Machine-learning estimates for materials that may not exist.

- Mg2ZrIn4Ga (I4/mmm, no. 139): ML-r2SCAN λ_dip (reflectance) 583 nm
- Cu3InGaSb (P-3m1, no. 164): ML-r2SCAN interband part of Im ε(ω) at a photon energy of 5 eV 5.15
- WCrMnZn (F-43m, no. 216): ML-r2SCAN spin polarization at the Fermi level -52 %
- amorphous 74.5SiO2–23.5WO3–2Ga2O3 (mol%): ML-r2SCAN+rVV10 (remark: a learned potential made the glass) average coordination number of the cations 4.26
- La2ScPt4Sr3 (P-4m2): ML-r2SCAN stiffness coefficient c11 84 GPa
- Ba4N2Se (Cmcm): ML-r2SCAN highest LO phonon frequency at Γ 402 cm⁻¹
- FeNi4Pd (P6/mmm, no. 191): ML-r2SCAN absorptive part ε2 of the interband dielectric function averaged from 800 to 2500 nm 37.5
- Hf3Nb3Be8 (Pmm2, no. 25): ML-r2SCAN stiffness coefficient c12 90 GPa